Machine-learning estimates, not calculations

formula; space group; system; method; remark; result
crystalline InGaZnO4, with Ga and Zn ordered in rows; -; Zr on Zn's site next to interstitial Ga; ML-predicted HSE06; shallow levels aren't counted; ε(+5/+3) − E_V 1.95 eV
zinc-blende GaP; -; F_P-N_P pair; surrogate HSE06; shallow levels aren't counted; thermodynamic charge transition level (0/-2) from the valence band 1.95 eV
θ-Al2O3; -; N atom occupying an O site next to a Cl_i interstitial; ML-HSE06; shallow levels aren't counted; transition level above valence band (-1/-2) 4.82 eV
rutile SnO2; -; complex of Zn in place of one Sn atom and a Cl atom at an interstitial site; ML-HSE06; shallow levels aren't counted; location of ε(+1/0) above the valence band edge 0.66 eV
4H-SiC; -; B substituting for Si next to a Cl interstitial; surrogate HSE06; shallow levels aren't counted; transition level above valence band (+1/0) 0.03 eV
bulk 2H-MoS2; -; gallium on the sulfur site next to phosphorus in place of one sulfur atom; ML-HSE06; shallow levels aren't counted; transition level above valence band (-1/-2) 1.21 eV
hexagonal BN; -; Be-on-B substitution paired with W occupying one B site at nearest-neighbour distance; estimated HSE06; shallow levels aren't counted; +2/+1 ionization level above the VBM 1.71 eV
ZrSiO4; I41/amd; 1NN complex of Mn at a site normally held by Si with Li at a site normally held by Si; surrogate HSE06; shallow levels aren't counted; thermodynamic charge transition level (0/-1) from the valence band 1.95 eV
wurtzite GaN; -; V_N-F_i pair; ML-estimated HSE06; shallow levels aren't counted; transition level above valence band (+2/0) 1.19 eV
cubic ZnSe; -; nearest-neighbor pair of Zr in place of one Zn atom and Si on the Zn site; ML-HSE06; shallow levels aren't counted; transition level above valence band (+2/0) 1.97 eV
bixbyite Y2O3; -; nearest-neighbor pair of a Ni interstitial and substitutional Ba on the Y sublattice; ML-estimated HSE06; shallow levels aren't counted; +1/0 level relative to the VBM 2.2 eV
β-Ga2O3; -; Y on Ga's site next to a vacancy of Ga; ML-HSE06; shallow levels aren't counted; E(+1/0) − E_VBM 1.16 eV
β-Si3N4; -; nearest-neighbour configuration of Mn at a site normally held by Si and the Ge_Si substitutional defect; estimated HSE06; shallow levels aren't counted; 0/-1 ionization level above the VBM 2.1 eV
HfZrO4; Pc; N_i defect and Ag on the Zr sublattice on neighbouring sites, an ordered alloy; estimated HSE06; shallow levels aren't counted; (+3/+2) level measured from the valence band maximum 0.62 eV
monoclinic ZrO2; -; Sb substituting for Zr and W at a site normally held by Zr on neighbouring sites; ML-HSE06; shallow levels aren't counted; +2/+1 charge-state transition energy above the VBM 3.34 eV
wurtzite AlN; P63mc; S at a site normally held by N as a nearest neighbour of an extra C atom between lattice sites; ML-HSE06; shallow levels aren't counted; (+3/+2) level measured from the valence band maximum 1.19 eV